In3LiNi6PS11 [No. 166] was studied in ML-r2SCAN, where its permittivity at 633 nm (ε2) equals 10.0.

LaAuIn2 [P21/m] was studied in ML-r2SCAN, where its permittivity at 633 nm (ε2) equals 25.2.

Au2Cu9LaSn3Sr2 [No. 139] was studied in ML-r2SCAN, where its permittivity at 633 nm (ε2) equals 16.3.

Within ML-r2SCAN, AgAlAu2Sr [No. 44] is found to have a permittivity at 633 nm (ε2) of 12.3.

Within ML-r2SCAN, AuHf4Ni [No. 124] is found to have a permittivity at 633 nm (ε2) of 17.6.

Within ML-r2SCAN, Ta4Fe4P3N3 [P21/m] is found to have a permittivity at 633 nm (ε2) of 21.5.

CaCrC [P4/nmm] was studied in ML-r2SCAN, where its permittivity at 633 nm (ε2) equals 9.9.

Within ML-r2SCAN+rVV10, AuPtTe4 [No. 12] is found to have a permittivity at 633 nm (ε2) of 22.4.

Within ML-r2SCAN, SrPt2O4 [I41/a] is found to have a permittivity at 633 nm (ε2) of 1.1.

PdGaSn [F-43m] was studied in ML-r2SCAN, where its permittivity at 633 nm (ε2) equals 24.0.

Within ML-r2SCAN, MoTi6Zn5 [No. 65] is found to have a permittivity at 633 nm (ε2) of 27.3.

AlMoZr [No. 107] was studied in ML-r2SCAN, where its permittivity at 633 nm (ε2) equals 22.6.